These calculated values have been blurred a little, so none is exact

approximate HSE06 predicts that Ga on Zr's site next to Nb on Zr's site in monoclinic ZrO2 [P21/c] has a pair binding energy for (Ga_Zr–Nb_Zr)^+1 from Ga_Zr^0 + Nb_Zr^+1 (isolated defects minus complex) of 0.12 eV.

approximate HSE06 predicts that the Cu_i–Mg_Si pair in α-quartz SiO2 (remark: the host may rearrange around Mg_Si–Cu_i(-3); Mg_Si–Cu_i(-3) may not be converged; Mg_Si–Cu_i can rearrange into a lower defect) has a trap level Et − Ev (-3/-1) of 7.4 eV.

approximate HSE06 predicts that the Hf_La–Ge_La pair in hexagonal La2O3 [P-3m1, trigonal] (remark: the host may rearrange around Ge_La–Hf_La(-2)) has a pair binding energy for (Ge_La–Hf_La)^-2 from Ge_La^-3 + Hf_La^+1 (isolated defects minus complex) of 1.04 eV.

approximate HSE06 gives the Zn_Ga–Mn_Ga pair in wurtzite GaN [P6_3mc, hexagonal] a pair binding energy for neutral pair from neutral constituents (isolated defects minus complex) of 1.27 eV.

approximate HSE06 gives the H_i–Be_Ga pair in β-Ga2O3 [C2/m, monoclinic] a trap level Et − Ev (0/+1) of 0.31 eV.

approximate HSE06 predicts that F on O's site next to N on O's site in α-Al2O3 [R-3c] has a pair binding energy for neutral pair from neutral constituents (isolated defects minus complex) of 5.56 eV.

approximate HSE06 gives the Si_B–O_N pair in h-BN a pair binding energy for (O_N–Si_B)^+1 from O_N^+1 + Si_B^0 (isolated defects minus complex) of 0.24 eV.

approximate HSE06 gives Mg on Al's site next to N on O's site in rhombohedral LaAlO3 [R-3c] a pair binding energy for (Mg_Al–N_O)^-2 from Mg_Al^-1 + N_O^-1 (isolated defects minus complex) of -0.3 eV.

approximate HSE06 gives the v_O–v_O pair in rutile GeO2 [P4_2/mnm, tetragonal] a pair binding energy for (v_O–v_O)^0 from v_O^0 + v_O^0 (isolated defects minus complex) of 1.49 eV.

approximate r2SCAN predicts that Mn migration by the interstitial mechanism in GaAs [F-43m] (zinc-blende, charge +1, unpaired electrons: 4) has a migration energy (Em) for three-dimensional transport of 0.44 eV.

approximate HSE06 gives the Y_Hf–S_O pair in monoclinic HfO2 (remark: the host may rearrange around S_O–Y_Hf(+5); S_O–Y_Hf(+5) may not be converged; the host may rearrange around S_O(+6); S_O(+6) may not be converged; a level of S_O–Y_Hf may be missing) a pair binding energy for (S_O–Y_Hf)^+5 from S_O^+6 + Y_Hf^-1 (isolated defects minus complex) of 1.59 eV.

approximate HSE06 gives the Se_Si–Sb_Si pair in diamond cubic Si [Fd-3m, cubic] a pair binding energy for (Sb_Si–Se_Si)^+2 from Sb_Si^+1 + Se_Si^+1 (isolated defects minus complex) of -0.61 eV.

approximate HSE06 predicts that the v_Hf–Si_Hf pair in ordered Hf0.5Zr0.5O2 [Pc, monoclinic] (atomically ordered alloy) (remark: the host may rearrange around Si_Hf–v_Hf(0); v_Hf(0) can rearrange into a lower defect; the host may rearrange around v_Hf(0); v_Hf can rearrange into a lower defect) has a pair binding energy for neutral pair from neutral constituents (isolated defects minus complex) of 1.31 eV.

approximate HSE06 predicts that the C_i–P_Si pair in 4H-SiC has a pair binding energy for EF at the VBM (isolated defects minus complex) of -1.15 eV.

approximate HSE06 predicts that N vacancy in wurtzite AlN [P63mc] has a trap depth Ec − Et (-2/-1) of -0.45 eV.

approximate HSE06 predicts that the Zr_In–Ga_In pair in bixbyite In2O3 has a pair binding energy for neutral pair from neutral constituents (isolated defects minus complex) of -0.12 eV.

approximate HSE06 gives the H_i–v_Ti pair in rutile TiO2 [P4_2/mnm, tetragonal] (remark: sensitive to the host's soft mode; the host may rearrange around v_Ti–H_i(0); the host may rearrange around v_Ti(0)) a pair binding energy for neutral pair from neutral constituents (isolated defects minus complex) of 2.21 eV.

approximate HSE06 predicts that Al on Zn's site next to Cl on S's site in zinc-blende ZnS [F-43m] (remark: Al_Zn–Cl_S(+2) is lower with its parts further apart) has a pair binding energy for EF at midgap (isolated defects minus complex) of -0.54 eV.

approximate r2SCAN gives Ni_i migration in zircon-type HfSiO4 (net charge 0) a migration barrier along [0 0 1] of 0.14 eV.

approximate HSE06 predicts that Mg on Si's site next to Si on N's site in beta-Si3N4 [P63/m] has a pair binding energy for (Mg_Si–Si_N)^-2 from Mg_Si^-2 + Si_N^0 (isolated defects minus complex) of 0.31 eV.

approximate HSE06 gives Al on Si's site next to N on O's site in ZrSiO4 [I41/amd] (remark: the host may rearrange around Al_Si–N_O(+2)) a trap level Et − Ev (+2/+3) of 2.17 eV.

approximate HSE06 predicts that Au_i migration in wurtzite BeO (singly negative) (remark: In r2SCAN a form with the displaced host atom further from the guest, or the host further rearranged, lies up to 0.3 eV below the lowest compact form) has a migration barrier in the (0 0 1) plane of 1.85 eV.

approximate HSE06 gives P-vacancy-assisted migration of P-site N in zincblende InP (singly negative) a migration energy (Em) for three-dimensional transport of 1.89 eV.

approximate r2SCAN gives Ag_i migration in wurtzite ZnO (singly positive) a migration barrier in the (0 0 1) plane of 0.35 eV.

approximate HSE06 gives the v_Ga–Zn_Ga pair in CuAu-I ordered In0.5Ga0.5As (atomically ordered alloy) (remark: Zn_Ga–v_Ga(-2) is lower with its parts further apart; the host may rearrange around Zn_Ga–v_Ga(-2); Zn_Ga–v_Ga can rearrange into a lower defect; at or just beyond a band edge in HSE06) a trap level Et − Ev (-3/-2) of 0.59 eV.

approximate r2SCAN gives Mg migration by the interstitial mechanism in Y3Al5O12 [Ia-3d] (garnet, charge +2) a migration energy (Em) for three-dimensional transport of 1.29 eV.

approximate HSE06 predicts that the v_As–O_As pair in zincblende AlAs (remark: the host may rearrange around O_As–v_As(0); the host may rearrange around O_As–v_As(-1); O_As–v_As can rearrange into a lower defect) has a trap level Et − Ev (-1/0) of 1.6 eV.

approximate HSE06 predicts that the v_Ge–v_Ge pair in diamond-cubic Ge (remark: v_Ge–v_Ge(0) may not be converged) has a pair binding energy for (v_Ge–v_Ge)^0 from v_Ge^0 + v_Ge^0 (isolated defects minus complex) of 1.33 eV.